{"formula": "melt-quenched amorphous GeTeSe (atomic ratio Ge:Te:Se = 8:23:69)", "xc": "ML-r2SCAN+rVV10", "remark": "a learned potential made the glass", "Young's modulus E [GPa]": 14.4}
{"formula": "melt-quenched amorphous Ge₂₉.₆Sc₄.₄O₆₅.₉", "xc": "ML-r2SCAN+rVV10", "remark": "a learned potential made the glass", "Young's modulus E [GPa]": 52.6}
{"formula": "amorphous Nb96La4 oxynitride with 39% N", "xc": "ML-r2SCAN+rVV10", "remark": "a learned potential made the glass", "Young's modulus E [GPa]": 117}
{"formula": "melt-quenched amorphous Hf₁₅.₆Zr₁₂.₉La₈.₂Ti₂.₃O₃₅.₄N₂₅.₆", "xc": "ML-r2SCAN+rVV10", "remark": "a learned potential made the glass", "Young's modulus E [GPa]": 129}
{"formula": "amorphous Ta66Hf34 oxide", "xc": "ML-r2SCAN+rVV10", "remark": "a learned potential made the glass", "Young's modulus E [GPa]": 106}
{"formula": "melt-quenched amorphous Si₂₆.₁Al₅.₈P₂O₆₆", "xc": "ML-r2SCAN+rVV10", "remark": "a learned potential made the glass", "Young's modulus E [GPa]": 70}
{"formula": "amorphous Y70Zr15Hf9Si6 oxide", "xc": "ML-r2SCAN+rVV10", "remark": "a learned potential made the glass", "Young's modulus E [GPa]": 119}
{"formula": "melt-quenched amorphous TiPbSe (atomic ratio Ti:Pb:Se = 17:14:69)", "xc": "ML-r2SCAN+rVV10", "remark": "a learned potential made the glass", "Young's modulus E [GPa]": 24.6}
{"formula": "a-WTaHf (atomic ratio W:Ta:Hf = 86:9:5)", "xc": "ML-r²SCAN", "remark": "a learned potential made the glass; the modulus is about 15% above a fully relaxed glass's", "Young's modulus E [GPa]": 210}
{"formula": "amorphous Ge41Sn27W16Zn16 oxide", "xc": "ML-r2SCAN+rVV10", "remark": "a learned potential made the glass", "Young's modulus E [GPa]": 70}
{"formula": "melt-quenched amorphous GeTeSeS (atomic ratio Ge:Te:Se:S = 32:43:15:10)", "xc": "ML-r2SCAN+rVV10", "remark": "a learned potential made the glass", "Young's modulus E [GPa]": 20.5}
{"formula": "melt-quenched amorphous GaSiAsSe (atomic ratio Ga:Si:As:Se = 17:24:9:50)", "xc": "ML-r2SCAN+rVV10", "remark": "a learned potential made the glass", "Young's modulus E [GPa]": 31.4}